* Ba2(BO3)I (space group P-3m1): ML-DFT (r2SCAN) shear modulus G 17.9 GPa
* SiO2 (space group C2/c), Br on O's site: ML-r²SCAN with HSE06 band edges (remark: further charges may be stable) (1+/0) donor level above the valence band 5.08 eV
* strontium nitride fluoride (Sr$_{2}$NF) (space group Fd$\bar{3}$m), substitutional Sc on the N site (ScN), in the growth limit that most favours this defect: ML-r²SCAN with HSE06 band edges (remark: further charges may be stable) defect formation energy at mid-gap 3.93 eV
* Al$_{12}$Co$_{10}$Pd$_{6}$PtZr$_{3}$ (0 2 1) surface (space group Cm): ML-DFT (r2SCAN) vacuum work function 4.38 eV